# Neural-network predictions

We ran an ML model of a dielectric-dependent hybrid+SOC on KNbO3/Ba0.5Pb0.5Sn0.25Ti0.75O3 on SrSnO3(001) (remark: this method failed a lab check) and found that its valence band offset ΔE_v (positive if lower in Ba0.5Pb0.5Sn0.25Ti0.75O3) is -0.30 eV.

We ran an ML model of a dielectric-dependent hybrid+SOC on the BaSnO3/PbHf0.25Ti0.75O3 interface, strained to SrZr0.25Hf0.75O3 (001) (remark: this method failed a lab check) and found that its valence band offset ΔE_v (positive if lower in PbHf0.25Ti0.75O3) is -1.39 eV.

We ran an ML model of a dielectric-dependent hybrid+SOC on LaGaO3/AgTaO3 on CaSnO3(001) (remark: this method failed a lab check) and found that its valence band offset ΔE_v (positive if lower in AgTaO3) is -0.72 eV.

When the PbTiO3/PbHfO3 interface, strained to NdGaO3 (001) is calculated with an ML model of a dielectric-dependent hybrid+SOC (remark: this method failed a lab check), the valence band offset ΔE_v (positive if lower in PbHfO3) is 0.25 eV.